Read every value below as a machine-learned estimate of what the stated method would give, not as a calculation or measurement. Some random noise has been added.

If ML-predicted r2SCAN is used for the ZrIr₂/Si(001) heterointerface hosting N occupying one Si site (remark: an idealized interface), the resulting energy of segregation (dopant at the optimal interface site minus dopant in the semiconductor) is -2.4 eV.
The predicted segregation energy (dopant energy at the best interface site minus that inside the semiconductor) for Ag at an interstitial site located at the Ge(001)/LaSi₂ (ThSi2 type) boundary (remark: an idealized interface), using ML-predicted r2SCAN, is about -2.53 eV.
Applied to interstitial Hf sitting between the HfGe film and the Si(001) surface (remark: an idealized interface), ML-predicted r2SCAN gives the interfacial segregation energy as -4.1 eV.
The interface segregation energy obtained with ML-predicted r2SCAN for interstitial Li at the interface of HfSn (relaxed from COD 2310242) on SiGe(110) (remark: an idealized interface) is -0.7 eV.
For a system consisting of the Sb_Si substitutional defect at the interface of Si(001) with an overlayer of amorphous Al₀.₆Si₀.₄O₁.₇ (remark: an idealized interface; a learned potential made the glass), the ML-predicted r2SCAN segregation energy is -0.4 eV.
With exchange and correlation described by ML-predicted r2SCAN, the segregation energy per dopant atom for In on a host lattice site at the interface that Si(111) forms with YRh (remark: an idealized interface) is -1.9 eV.
Note that the ML-predicted r2SCAN interfacial dopant segregation energy for Zn substituting for Si in the interfacial region of IrGe/Si(111) (remark: an idealized interface) is -1.7 eV.
Note that the ML-predicted r2SCAN segregation energy (dopant energy at the best interface site minus that inside the semiconductor) for interstitial Zn at an interface site in the La₃Sn₇/Ge(001) stack (remark: an idealized interface) is about -1.67 eV.
Within ML-predicted r2SCAN, the segregation energy per dopant atom for one Cr atom in an interstitial position located at the Si(001)/amorphous ScTaO₄ boundary (remark: an idealized interface; a learned potential made the glass) comes to -0.22 eV.
ML-predicted r2SCAN dopant segregation energy (best interface site relative to the semiconductor interior, negative if the interface is preferred) for interstitial Ru sitting between the amorphous Sc₀.₉Hf₀.₁O₁.₅₅ film and the Si(001) surface (remark: an idealized interface; a learned potential made the glass): about 0.0 eV.
What does ML-predicted r2SCAN give for the segregation energy (negative when the best interface site is more stable than a site inside the semiconductor) of an interstitial Na atom located at the Si(001)/Cr boundary (remark: an idealized interface)? -2.2 eV.
With ML-predicted r2SCAN, the best-site segregation energy for Ga on the Si sublattice in the interfacial region of Ni/SiGe(110) (remark: an idealized interface) is -0.48 eV.
System: the Cr_i defect at the boundary between Si(001) and a film of amorphous Hf₀.₆Mg₀.₄O₁.₆ (remark: an idealized interface; a learned potential made the glass); functional: ML-predicted r2SCAN; interfacial segregation energy: -0.01 eV.
System: the Ti interstitial at the interface of NbAu₂ on Si(111) (remark: an idealized interface); functional: ML-predicted r2SCAN; interfacial segregation energy (energy at the preferred interface site, taking the semiconductor interior as zero): about -1.1 eV.
